Formula; Theory; Remark; Result
PbTiO₃/K₀.₅Ag₀.₅Nb₀.₅Sb₀.₅O₃ heterojunction on a (001) YLuO₃ substrate; an ML model of a dielectric-dependent hybrid with spin–orbit coupling; this method failed a lab check; CBM of K₀.₅Ag₀.₅Nb₀.₅Sb₀.₅O₃ relative to PbTiO₃ 0.61 eV
KNbO₃/CaZr₀.₇₅Ti₀.₂₅O₃ heterojunction on a (001) La₀.₅Bi₀.₅Al₀.₂₅Sc₀.₇₅O₃ substrate; an ML model of a dielectric-dependent hybrid with spin–orbit coupling; this method failed a lab check; CBM of CaZr₀.₇₅Ti₀.₂₅O₃ relative to KNbO₃ 1.70 eV
La₀.₅Bi₀.₅InO₃/BaZrO₃ heterojunction on a (001) SrZrO₃ substrate; an ML model of a dielectric-dependent hybrid with spin–orbit coupling; this method failed a lab check; CBM of BaZrO₃ relative to La₀.₅Bi₀.₅InO₃ 0.36 eV
Ba0.5Sr0.5HfO3/Ba0.5Sr0.5ZrO3 on PrScO3(001); an ML model of a dielectric-dependent hybrid with spin–orbit coupling; this method failed a lab check; CBM of Ba₀.₅Sr₀.₅ZrO₃ relative to Ba₀.₅Sr₀.₅HfO₃ -0.48 eV
NaTaO3/CaTiO3 on BaTiO3(001); an ML model of a dielectric-dependent hybrid with spin–orbit coupling; this method failed a lab check; CBM of CaTiO₃ relative to NaTaO₃ -0.20 eV
β-Al₁.₂₅In₀.₂₅Ga₀.₅O₃/β-AlIn₀.₅Ga₀.₅O₃ heterojunction on a (001) β-Al₀.₂₅Ga₁.₇₅O₃ substrate; an ML model of a dielectric-dependent hybrid with spin–orbit coupling; this method failed a lab check; CBM of β-AlIn₀.₅Ga₀.₅O₃ relative to β-Al₁.₂₅In₀.₂₅Ga₀.₅O₃ -0.55 eV
LaGaO₃/PbZr₀.₅Ge₀.₅O₃ heterojunction on a (001) KNb₀.₇₅Sb₀.₂₅O₃ substrate; an ML model of a dielectric-dependent hybrid with spin–orbit coupling; this method failed a lab check; CBM of PbZr₀.₅Ge₀.₅O₃ relative to LaGaO₃ -1.46 eV
SrHfO₃/Y₀.₅Bi₀.₅Sc₀.₂₅In₀.₇₅O₃ heterojunction on a (001) PbTiO₃ substrate; an ML model of a dielectric-dependent hybrid with spin–orbit coupling; this method failed a lab check; CBM of Y₀.₅Bi₀.₅Sc₀.₂₅In₀.₇₅O₃ relative to SrHfO₃ -0.78 eV
LaAlO₃/BiGaO₃ heterojunction on a (001) SrZr₀.₂₅Ti₀.₇₅O₃ substrate; an ML model of a dielectric-dependent hybrid with spin–orbit coupling; this method failed a lab check; CBM of BiGaO₃ relative to LaAlO₃ -1.26 eV
PbTiO3/PbSnO3 on SrTiO3(001); an ML model of a dielectric-dependent hybrid with spin–orbit coupling; this method failed a lab check; CBM of PbSnO₃ relative to PbTiO₃ 0.24 eV
PbTi₀.₂₅Ge₀.₇₅O₃/BiAlO₃ heterojunction on a (001) BiAl₀.₂₅Sc₀.₇₅O₃ substrate; an ML model of a dielectric-dependent hybrid with spin–orbit coupling; this method failed a lab check; CBM of BiAlO₃ relative to PbTi₀.₂₅Ge₀.₇₅O₃ -0.06 eV
NaTaO3/La0.5Y0.5Al0.5Sc0.5O3 on KTaO3(001); an ML model of a dielectric-dependent hybrid with spin–orbit coupling; this method failed a lab check; CBM of La₀.₅Y₀.₅Al₀.₅Sc₀.₅O₃ relative to NaTaO₃ 2.42 eV
Sr₀.₅Pb₀.₅SnO₃/LaGaO₃ heterojunction on a (001) SrTiO₃ substrate; an ML model of a dielectric-dependent hybrid with spin–orbit coupling; this method failed a lab check; CBM of LaGaO₃ relative to Sr₀.₅Pb₀.₅SnO₃ 1.64 eV
β-(Al₀.₇₅In₀.₂₅)₂O₃/β-(Al₀.₂₅Ga₀.₇₅)₂O₃ heterojunction on a (010) β-Al₁.₂₅Ga₀.₇₅O₃ substrate; an ML model of a dielectric-dependent hybrid with spin–orbit coupling; this method failed a lab check; CBM of β-Al₀.₅Ga₁.₅O₃ relative to β-Al₁.₅In₀.₅O₃ -0.22 eV
β-Al₀.₅In₀.₂₅Ga₁.₂₅O₃/β-(Al₀.₂₅Ga₀.₇₅)₂O₃ heterojunction on a (−201) β-Al₁.₂₅In₀.₅Ga₀.₂₅O₃ substrate; an ML model of a dielectric-dependent hybrid with spin–orbit coupling; this method failed a lab check; CBM of β-Al₀.₅Ga₁.₅O₃ relative to β-Al₀.₅In₀.₂₅Ga₁.₂₅O₃ 0.02 eV
NaTa₀.₇₅Sb₀.₂₅O₃/CaHfO₃ heterojunction on a (001) SrZrO₃ substrate; an ML model of a dielectric-dependent hybrid with spin–orbit coupling; this method failed a lab check; CBM of CaHfO₃ relative to NaTa₀.₇₅Sb₀.₂₅O₃ 2.27 eV
PbSnO₃/Sr₀.₅Ca₀.₅ZrO₃ heterojunction on a (001) SrSnO₃ substrate; an ML model of a dielectric-dependent hybrid with spin–orbit coupling; this method failed a lab check; CBM of Sr₀.₅Ca₀.₅ZrO₃ relative to PbSnO₃ 1.94 eV
K0.5Ag0.5TaO3/LaAlO3 on KTaO3(001); an ML model of a dielectric-dependent hybrid with spin–orbit coupling; this method failed a lab check; CBM of LaAlO₃ relative to K₀.₅Ag₀.₅TaO₃ 1.55 eV
BiAlO₃/KNbO₃ heterojunction on a (001) SrTiO₃ substrate; an ML model of a dielectric-dependent hybrid with spin–orbit coupling; this method failed a lab check; CBM of KNbO₃ relative to BiAlO₃ -0.31 eV
KTa0.5Sb0.5O3/LaScO3 on LSAT(001); an ML model of a dielectric-dependent hybrid with spin–orbit coupling; this method failed a lab check; CBM of LaScO₃ relative to KTa₀.₅Sb₀.₅O₃ 1.34 eV
PbZr₀.₅Hf₀.₅O₃/BiAl₀.₅Lu₀.₅O₃ heterojunction on a (001) BiScO₃ substrate; an ML model of a dielectric-dependent hybrid with spin–orbit coupling; this method failed a lab check; CBM of BiAl₀.₅Lu₀.₅O₃ relative to PbZr₀.₅Hf₀.₅O₃ -0.09 eV
β-(Al₀.₃₇₅Ga₀.₆₂₅)₂O₃/β-(In₀.₂₅Ga₀.₇₅)₂O₃ heterojunction on a (−201) β-Al₀.₅Ga₁.₅O₃ substrate; an ML model of a dielectric-dependent hybrid with spin–orbit coupling; this method failed a lab check; CBM of β-In₀.₅Ga₁.₅O₃ relative to β-Al₀.₇₅Ga₁.₂₅O₃ -0.85 eV
BaSn₀.₅Ti₀.₅O₃/LaAl₀.₂₅Lu₀.₇₅O₃ heterojunction on a (001) KTaO₃ substrate; an ML model of a dielectric-dependent hybrid with spin–orbit coupling; this method failed a lab check; CBM of LaAl₀.₂₅Lu₀.₇₅O₃ relative to BaSn₀.₅Ti₀.₅O₃ 2.21 eV
NaTaO3/NaSbO3 on CaHfO3(001); an ML model of a dielectric-dependent hybrid with spin–orbit coupling; this method failed a lab check; CBM of NaSbO₃ relative to NaTaO₃ -1.63 eV